ML estimates for materials that may not exist (not calculations):

crystal & symmetry & case & theory & median lifetime (heat carriers) [ps] \\
\hline
barium mercury antimonide Ba2HgSb2 & Cmc21, #36 & at 300 K & ML-r2SCAN+rVV10 & 10.9 \\